Predictions of a model fitted to DFT for materials that may not exist (not calculations)

We ran ML-r²SCAN+rVV10 on a learned potential's paths on Te vacancy migration in AuGeTe3 (space group C2/m, No. 12) (path: the easiest) and found that its migration barrier is 0.69 eV.
We ran ML-HSE06 on a learned potential's paths on I migration by the vacancy mechanism in Nd3Si2Se8I (space group P-4m2) (charge: -1, path: the easiest) and found that its migration barrier is 1.38 eV.
When Mg vacancy migration in Mg3V2Se8 (space group Cmce, No. 64) (ion charge: 2, path: the easiest) is calculated with ML-r²SCAN on a learned potential's paths, the migration barrier is 0.77 eV.
We ran ML-r²SCAN on a learned potential's paths on W vacancy migration in W5NiIr6 (space group Immm, No. 71) (path: the easiest) and found that its migration barrier is 2.78 eV.
We ran ML-r²SCAN+rVV10 on a learned potential's paths on Se diffusing interstitially in ordered Hg0.5Zn0.5Se (space group P-4m2, No. 115) (path: the easiest) and found that its migration barrier is 0.21 eV.
When Ti vacancy migration in TiNi(PO4)2 (space group C2/m, No. 12) (ion charge: 2, path: the easiest) is calculated with ML-HSE06 on a learned potential's paths, the migration barrier is 2.12 eV.
We ran ML-r²SCAN on a learned potential's paths on Si diffusing interstitially in Zr3Si3N (space group Fd-3m, No. 227) (path: the easiest) and found that its migration barrier is 0.87 eV.
We ran ML-HSE06 on a learned potential's paths on H vacancy migration in C14H8N2O6U (space group P-1, No. 2) (ion charge: 3, path: the easiest) and found that its migration barrier is 0.98 eV.
When Sn diffusing interstitially in Sr2SnS4 (space group P2_1/m, No. 11) (ion charge: 1, path: the easiest) is calculated with ML-r²SCAN+rVV10 on a learned potential's paths, the migration barrier is 0.52 eV.
We ran ML-r²SCAN on a learned potential's paths on Ni diffusing interstitially in GeNi3 (space group Pm-3m, No. 221) (path: the easiest) and found that its migration barrier is 0.33 eV.
When Mg diffusing interstitially in MgGaSbS (space group R3m, No. 160) (ion charge: 2, path: the easiest) is calculated with ML-HSE06 on a learned potential's paths, the migration barrier is 0.65 eV.
We ran ML-HSE06 on a learned potential's paths on Hf diffusing interstitially in Ba2Be2HfO6 (space group R-3m, No. 166) (ion charge: 3, path: the easiest) and found that its migration barrier is 1.62 eV.
We ran ML-r²SCAN on a learned potential's paths on Hf vacancy migration in Hf2RhAl3 (space group R-3m, No. 166) (path: the easiest) and found that its migration barrier is 2.30 eV.
We ran ML-HSE06 on a learned potential's paths on S diffusing interstitially in CdGaAsS (space group R3m, No. 160) (path: the easiest) and found that its migration barrier is 0.54 eV.
We ran ML-r²SCAN+rVV10 on a learned potential's paths on Hg vacancy migration in HgGd2Te4 (space group R-3m, No. 166) (ion charge: 2, path: the easiest) and found that its migration barrier is 0.95 eV.
When Se vacancy migration in MgSe (space group F-43m, No. 216) (ion charge: -2, path: the easiest) is calculated with ML-r²SCAN on a learned potential's paths, the migration barrier is 1.34 eV.
When Ge migration by the vacancy mechanism in LiGaGeO4 (space group Cmce) (charge: 2, path: the easiest) is calculated with ML-HSE06 on a learned potential's paths, the migration barrier is 1.40 eV.
When Sr vacancy migration in Sr2FeVTe6 (space group P1, No. 1) (ion charge: 2, path: the easiest) is calculated with ML-HSE06 on a learned potential's paths, the migration barrier is 0.84 eV.
When K diffusing interstitially in K2ZnGeS4 (space group I-4, No. 82) (ion charge: 1, path: the easiest) is calculated with ML-r²SCAN on a learned potential's paths, the migration barrier is 0.16 eV.
When Al vacancy migration in Sc3Al9InGa3As16 (space group P-43m, No. 215) (ion charge: 3, path: the easiest) is calculated with ML-r²SCAN on a learned potential's paths, the migration barrier is 1.54 eV.
When Ca migration by the interstitial mechanism in Ca5TaN5 (space group Pbcm) (charge: 2, path: the easiest) is calculated with ML-r²SCAN on a learned potential's paths, the migration barrier is 0.44 eV.
When Ru migration by the interstitial mechanism in Ba2Ru3Au (space group P4/nmm) (path: the easiest) is calculated with ML-r²SCAN on a learned potential's paths, the migration barrier is 0.85 eV.
We ran ML-HSE06 on a learned potential's paths on Zn diffusing interstitially in SbZn2O2(PO4) (space group Pnma, No. 62) (ion charge: 2, path: the easiest) and found that its migration barrier is 0.56 eV.
When Lu vacancy migration in BaCaLuHO3 (space group Pnma, No. 62) (ion charge: 1, path: the easiest) is calculated with ML-r²SCAN on a learned potential's paths, the migration barrier is 2.89 eV.